Predictions of a model fitted to DFT for possibly hypothetical materials (not first-principles results).

We ran ML-DFT (r2SCAN) on Ag2OsO2(PO4)2 (P-1) and found that its effective hole mass is 3.1 m_0. When monoclinic KTlZrS3 (P21/m) is calculated with ML-DFT (r2SCAN), the effective hole mass is 0.8 m_0. We ran ML-r2SCAN+rVV10 on Cs2SnSeS2 (Cmcm) and found that its effective hole mass is 1.6 m_0. When hexagonal Li2MgV5O14 (P63mc) is calculated with ML-r2SCAN+U, the effective hole mass is 12 m_0. We ran ML-r2SCAN+U on cubic Ca2CrPuO6 (Fm-3m) and found that its effective hole mass is 4 m_0. When hexagonal MgSi2Pd2Se7 (P-62m) (carriers: both) is calculated with ML-HSE06 with spin-orbit coupling where it matters, averaged at 300 K, over all directions, the average hole effective mass (HSE06) is 1.4 m_0. We ran ML-DFT (r2SCAN) on hexagonal Ba(ClO4)2·3H2O (P63/m) and found that its effective hole mass is 13 m_0. When orthorhombic Cs2CdPb (Cmcm) is calculated with ML-DFT (r2SCAN), the effective hole mass is 1.2 m_0. We ran ML-r2SCAN+rVV10 on Ra3Sr2CaTe6 (C2/m) and found that its effective hole mass is 0.7 m_0. When tetragonal SrAu2O4 (I41/a) is calculated with ML-DFT (r2SCAN), the effective hole mass is 5 m_0. When TlS3 (P21/c) is calculated with ML-DFT (r2SCAN), the effective hole mass is 1.1 m_0. When monoclinic C38H32As2 (C2) is calculated with ML-r2SCAN+rVV10, the effective hole mass is 8 m_0.